Estimates for ideal, clean interfaces

{"formula": "ZnF2(101) [P42/mnm] covered by Ni3N(10-11) [P6322]", "xc": "surrogate r2SCAN+rVV10", "remark": "this method failed a lab check: work of separation", "work of separation [J/m²]": 1.31}
{"formula": "Y2BiO2(101) [I4/mmm] covered by HfTe2(0001) [P-3m1]", "xc": "surrogate r2SCAN+rVV10", "work of separation [J/m²]": 0.78}
{"formula": "ZrCoBi(110) [F-43m] covered by Cu(111) [Fm-3m]", "xc": "surrogate r2SCAN+rVV10", "remark": "this method failed a lab check: work of separation", "work of separation [J/m²]": 2.52}
{"formula": "SnF3(100) [Fm-3m] covered by WC(10-10) [P-6m2]", "xc": "surrogate r2SCAN+rVV10", "remark": "this method failed a lab check: work of separation", "work of separation [J/m²]": 0.78}
{"formula": "Na2Se(110) [Fm-3m] covered by Ta2C(0001) [P-3m1]", "xc": "surrogate r2SCAN+rVV10", "remark": "this method failed a lab check: work of separation", "work of separation [J/m²]": 1.29}
{"formula": "P-421m BaSe3(101) on F-43m ZnTe(111)B", "xc": "surrogate r2SCAN+rVV10", "work of separation [J/m²]": 0.43}
{"formula": "NbAu2(11-20) [P6/mmm] covered by HfC(100) [Fm-3m]", "xc": "surrogate r2SCAN+rVV10", "work of separation [J/m²]": 2.65}
{"formula": "BaSiO3(001) [P212121] covered by Ta2N(10-10) [P-31m]", "xc": "surrogate r2SCAN+rVV10", "remark": "this method failed a lab check: work of separation", "work of separation [J/m²]": 1.15}
{"formula": "I4/mcm Hf2Si(001) on Fm-3m MgO(100)", "xc": "surrogate r2SCAN+rVV10", "remark": "this method failed a lab check: work of separation", "work of separation [J/m²]": 1.62}
{"formula": "SrHg(100) [Pm-3m] covered by BaNb4O6(001) [P4/mmm]", "xc": "surrogate r2SCAN+rVV10", "work of separation [J/m²]": 1.48}
{"formula": "RbSmO2(10-14) [R-3m] covered by Fe(110) [Im-3m]", "xc": "surrogate r2SCAN+rVV10", "remark": "this method failed a lab check: work of separation", "work of separation [J/m²]": 1}
{"formula": "P63/mmc Na3As(0001) on Cccm SrGa2Te4(110)", "xc": "surrogate r2SCAN+rVV10", "work of separation [J/m²]": 0.63}